Surrogate-model predictions

Q: What does ML-estimated r2SCAN+rVV10 give for the orthorhombic Pd₃Te₂ (010)/cubic Ba₃SnO (100) interface?
A: The work of interfacial separation is 1.88 J m⁻².

Q: What does ML-estimated r2SCAN+rVV10 give for the hexagonal BeO (112̄0)/γ-AgI (110) interface?
A: The work of interfacial separation is 0.23 J m⁻².

Q: What does ML-estimated r2SCAN+rVV10 give for the B2 TiRe (110)/rhombohedral Ca₂AsI (101̄4) interface (remark: this method failed a lab check: work of separation)?
A: The work of interfacial separation is 1.86 J m⁻².

Task: estimate the ML-estimated r2SCAN+rVV10 result for the rhombohedral PdCoO₂ (011̄5)/tetragonal FeNi (101) interface.
Answer: work of interfacial separation 3.01 J m⁻²

Q: What does ML-estimated r2SCAN+rVV10 give for the hexagonal Ru (0001)/cubic AlP (111)B interface (remark: this method failed a lab check: work of separation)?
A: The work of interfacial separation is 3.26 J m⁻².

Q: What does ML-estimated r2SCAN+rVV10 give for the rhombohedral PdCoO₂ (011̄2)/hexagonal PtSn (101̄0) interface?
A: The work of interfacial separation is 1.42 J m⁻².

Task: estimate the ML-estimated r2SCAN+rVV10 result for the Ce (111)/SrHfO₃ (001) (orthorhombic perovskite type) interface (remark: this method failed a lab check: a work of adhesion's change between two substrates).
Answer: work of separation (WoS) 1.75 J m⁻²

Task: estimate the ML-estimated r2SCAN+rVV10 result for Pnma NiGe(101) on C2/m Sc2Si2O7(110) (remark: this method failed a lab check: work of separation).
Answer: work of interfacial separation 0.87 J m⁻²